Estimates, from a fitted model

# ML-estimated maximum zone-centre phonon frequency [cm⁻¹]; ML-estimated formation enthalpy [eV/atom]; ML-estimated bulk modulus K [GPa]
Ca$_3$Zn$_{0.99}$N$_{0.4}$As$_{0.6}$ 325, -0.66, 40.9
Ca0.85Ba0.15Si2 446, -0.40, 58
R32 GdFe$_3$(YbO$_3$)$_4$ 676, -2.98, 166
Mg$_2$SiSe$_4$ 449, -1.12, 51
Y$_{0.5}$Tb$_{0.5}$I$_3$ 184, -1.61, 14.3
NaPdC$_2$ 2045, 0.15, 47.8
LiAgN$_2$ 1353, 0.16, 45.2
Ba$_2$SrSeO$_6$ 755, -2.48, 111
C2/c Lu$_2$W$_4$O$_{11}$ 807, -2.62, 174
SrMnTeO$_6$ 695, -2.03, 101
Mn$_3$Pt$_4$Sn$_4$ 193, -0.47, 115
TbGa$_3$(BO$_3$)$_4$ 1346, -2.72, 179
K$_2$AuCu$_6$ 252, 0.03, 58
Rb₃DySi₂O₇ (P6₃/mcm, hexagonal) 1000, -2.99, 71
C2/m KFeW$_2$O$_8$ 1001, -2.12, 43.8
KAgSe$_5$ 256, -0.34, 17.5